Provenance: each value below was estimated by a machine-learned model emulating the named method, and none was calculated or measured. Some random noise has been added.

What does ML-estimated r²SCAN give for the solute segregation energy (energy with the dopant at its preferred interface site less that with it in the semiconductor) of an extra Ru atom between lattice sites placed at the Yb-on-Ge(111) interface (remark: an idealized interface)? -2.1 eV.
With ML-estimated r²SCAN, the interfacial dopant segregation energy for C occupying one Ge site placed at the YSi-on-Ge(001) interface (remark: an idealized interface) is -1.7 eV.
Based on ML-estimated r²SCAN, the segregation energy (best interface site versus semiconductor bulk, negative values favour pile-up) for an interface between ScSi (CrB type) and Si(111) containing one Cr atom in an interstitial position (remark: an idealized interface) is estimated at -1.7 eV.
What does ML-estimated r²SCAN give for the segregation energy (final minus initial energy as the dopant leaves the semiconductor interior for the best interface site) of Ta0.9Nb0.1O2.5 on Si(001) with an extra C atom between lattice sites at the interface (remark: an idealized interface; a learned potential made the glass)? about -0.2 eV.
Using ML-estimated r²SCAN, we find that the segregation energy (final minus initial energy as the dopant leaves the semiconductor interior for the best interface site) for an interstitial vanadium atom at the interface that Si(111) forms with Ir2Si (Co2Si type) (remark: an idealized interface) is -2.03 eV.
For the S interstitial at the interface between Yb3Ge5 and Si(111) (remark: an idealized interface), ML-estimated r²SCAN gives the dopant segregation energy as -1.1 eV.
